formula	space group	case	functional	remark	result
interface of In0.4375Al0.5625P0.625Sb0.375 with In0.25Al0.75As0.5Sb0.5, coherently strained to (001)-oriented In0.125Ga0.875As	-	-	ML-HSE06 + SOC	this method failed a lab check	Ev(In0.4375Al0.5625P0.625Sb0.375) - Ev(In0.25Al0.75As0.5Sb0.5) -0.18 eV
Al23W4	No. 194	single Al ↔ W site swap, charge: 0	ML-r2SCAN	-	energy required to interchange two atoms on nearby lattice sites 1.56 eV